Ir(111) on HfGeO4(001) (scheelite structure) by ML-r²SCAN+rVV10 with HSE06 band edges → Schottky barrier Φ_n 2.40 eV
Nb3Ga in contact with silicon(100), with interfacial Se by ML-r²SCAN with HSE06 band edges (remark: this method failed a lab check) → Schottky barrier Φ_n 0.30 eV
FeO4TlV (#62) by ML-r²SCAN → valence-band hole effective mass 7.3 m₀
Fe2O8Se2Zn (#14), at 300 K by ML-r²SCAN+U → k_L (no isotope scattering) 2.49 W/(m K)